# Values estimated by a neural network for materials that may not exist (not calculations)

When non-crystalline (Al2O3)0.25(HfO2)0.5(SiO2)0.25 is calculated with ML-DFT-r2SCAN (remark: a learned potential made the glass), the static relative permittivity is 11.

When tetragonal Ba6Ga2O9 (space group I4/m) is calculated with ML-r2SCAN, without spin-orbit coupling, over all directions, the effective mass of electrons is 0.6 m₀.

We ran ML-r2SCAN+rVV10 on B6As(0001) covered by Sc2C(0001) (remark: this method failed a lab check) and found that its separation work is 4.0 J m⁻².

We ran ML-DFT-r2SCAN on W3Sb on top of HfSiO4 (remark: a learned potential made the glass) and found that its unrelaxed Wad is 0.3 J m⁻².

We ran ML-r2SCAN+rVV10 on non-crystalline Zr91H9 (density 2.167 g/cm³) (remark: a learned potential made the glass) and found that its formation energy per atom (E_form) is 0.1 eV per atom.

When Sb on S's site in RhSbS3 (space group Pnma) is calculated with ML-r2SCAN with HSE06 band edges (remark: further charges may be stable), the (0/-) acceptor level above the valence band is 0.2 eV.

When amorphous Ge39Si11S10Ga40 is calculated with ML-r2SCAN+D3 (remark: a learned potential made the glass), the predicted electronic band gap ignoring tail states is 1.5 eV.

When a cubic Fe3GaN(110) slab (space group Pm-3m) is calculated with ML-RPBE, the RPBE ΔE_ads(*H) is -0.4 eV.